compound; space group; case; method; remark; result
MnZn3Ga6Se13; P-43m; -; ML-r2SCAN; without LO-TO splitting; highest phonon wavenumber at q = 0 (without LO–TO splitting) 263 cm^-1
Zn₂Sn₂As₃P; C2; substitutional Sb impurity at the Sn site (Sb_Sn); ML-r²SCAN+rVV10 with HSE06 band edges; further charges may be stable; E(-1/0) - E_VBM 1.19 eV
Mg₂CdO₃; Immm; Cd antisite on the Mg site (Cd_Mg); ML-DD-RSH-CAM; further charges may be stable; E(0/+1) - E_VBM 1.12 eV
NiPt/hafnium oxide, interfacial oxygen 2 nm⁻²; -; -; ML-r2SCAN; a learned potential made the glass; work of separation W_sep without relaxation 2.14 J m⁻²
K₂Na₆ThTe₆; R3̄; -; ML-r²SCAN and r²SCAN+rVV10; -; high-frequency dielectric constant 4.54
(010)-oriented Ba₃GaGe₃ surface; Imm2; -; ML-RPBE; -; adsorption energy of OH calculated with the RPBE functional -1.47 eV
La₄Th₂Zn₅SbPd₅; P3m1; -; ML-r²SCAN+rVV10; -; plasma energy ħω_p 2.64 eV
Bi2Sb4S9; P21/m; -; ML-r2SCAN; -; estimated energy band gap 1.40 eV
(001)-oriented Pt₄AgAu surface; C2/m; -; ML-RPBE; -; DFT-RPBE adsorption energy E_ads of S 0.23 eV
Sc4Ge2C; I4/mmm; -; ML-PBEsol; -; ΔEf -0.84 eV atom⁻¹
C2/c bismuth vanadate (010)/F4̄3m zinc selenide (110) heterostructure; -; -; ML-r²SCAN+rVV10 with HSE06 band edges; -; VBO (film − the substrate) -2.00 eV
ZnZrAs₂; P3m1; -; ML-HSE06; -; high-frequency dielectric constant 15.3
YbCo2; Fd-3m; -; ML-r2SCAN; -; estimated energy band gap 0.00 eV
AlPtGe2; Pmma; -; ML-r2SCAN; -; estimated energy band gap 0.00 eV
amorphous Ni59Sr31Hf10 oxide; -; -; ML-r2SCAN; a learned potential made the glass; static relative permittivity 13.2
CaHfTeO₆; P3̄1c; -; ML-r2SCAN; without LO-TO splitting; highest phonon wavenumber at q = 0 (without LO–TO splitting) 707 cm^-1
Si₁₀Sb₆₅Te₂₅ glass; -; -; ML-r²SCAN+rVV10; a learned potential made the glass; gravimetric density 5.74 g/cc
(101̄1)-oriented Sc₂Co₁₅Pd₂ surface; R3̄m; -; ML-r2SCAN; -; *CH₃ adsorption energy ΔE from r2SCAN 0.13 eV
stack with a mixed oxide of indium (75%) and mercury (25%) between amorphous SiO₂ and amorphous HfO₂; -; -; ML-r2SCAN; "a learned potential made the glass; this method failed a lab check; the HfO2 is largely crystalline"; Vth shift -0.423 V
Sr₆PdAu₂N; P2₁/c; -; ML-r2SCAN; -; ΔEf -0.62 eV atom⁻¹
P4̄m2 InGaP₂(001) [zincblende (100)] contacted by P6/mmm yttrium disilicide (101̄0), coincidence cell 2; -; -; ML-r²SCAN+rVV10 with HSE06 band edges; this method failed a lab check; Schottky barrier height for electrons 1.08 eV
Ca₃YAu₄; Im3̄m; -; ML-r2SCAN; -; ΔEf -0.83 eV atom⁻¹
AlB₃Te₂S₄; R3; -; ML-r²SCAN+rVV10; -; isotropic average of the lattice thermal conductivity tensor at 300 K without isotopic disorder (phonon Boltzmann equation, r2SCAN meta-GGA) 10.3 W/m-K
Ca₀.₉Mg₀.₁O/SiGe stack; -; -; ML-r²SCAN with hybrid band edges; "a learned potential made the glass; this method failed a lab check"; CBO (insulator − the semiconductor) 1.55 eV